Within ML-r2SCAN with HSE06 band edges, the Pd/H-terminated diamond(111) interface (remark: this method failed a lab check) is found to have an n-type Schottky barrier height of 4.70 eV.
Within ML-DFT (r2SCAN), Sc7FePt3Au2 (P4/mmm) is found to have an estimated electronic band gap of 0.00 eV.
C2H8INS (P2_1/c) was studied in ML-r2SCAN+rVV10, where its electron effective mass m* equals 1.80 mₑ.
Zr2TiS6 (P-62m) was studied in ML-r2SCAN+rVV10, where its electron effective mass m* equals 1.07 mₑ.
Within ML-r2SCAN+rVV10, TiN(001) on MoO2(100) (tugarinovite structure) (remark: this method failed a lab check) is found to have a work of interfacial separation per unit area of 1.55 J m-2.
Within ML-DFT (r2SCAN), EuThSi24Pt8 (R-3m) is found to have a ΔE_f of -0.43 eV/atom.
Within ML-r2SCAN with HSE06 band edges, CaSi2 on Ga2AsSb(001) (remark: this method failed a lab check) is found to have an n-type Schottky barrier height of -0.10 eV.
Mn2Co3IrGa2 (P-4m2) was studied in ML-DFT (r2SCAN), where its shear modulus G equals 96 GPa.
Within ML-hybrid DFT (HSE06), the (22-1) surface of LiBiO2 (C2/c) (from the bulk band edges) is found to have an ionisation energy of 5.07 eV.
Within ML-r2SCAN+U, CaCo3O7 (R-3) is found to have a bulk modulus B of 105 GPa.
monolayer antimonene on Pd(110) was studied in ML-r2SCAN+rVV10 with HSE06 band edges (remark: this method failed a lab check), where its n-type Schottky barrier height equals 1.03 eV.
Within ML-DFT (r2SCAN), non-crystalline Sn16Sb37Se47 (at.%) (remark: a learned potential made the glass) is found to have a zero-frequency dielectric constant of 36.8.
LaAlS3 (P2_1/m) was studied in ML-r2SCAN+rVV10, where its ΔE_f equals -1.88 eV/atom.
the PbTiO3/KxNa1−xTaO3 (x = 0.5) heterojunction on K0.5Ag0.5TaO3(001) was studied in an ML model of a dielectric-dependent hybrid+SOC (remark: this method failed a lab check), where its CBM of K0.5Na0.5TaO3 relative to PbTiO3 equals 0.29 eV.
Within ML-r2SCAN+rVV10 with HSE06 band edges, a Na2Te(111) (Fm-3m)/ZrSe2(0001) (P-3m1) stack is found to have a VBM of Na2Te relative to ZrSe2 of 0.40 eV.
Within ML-DFT (r2SCAN), Ti5CuSb2 (I4/mcm) is found to have a bulk modulus B of 125 GPa.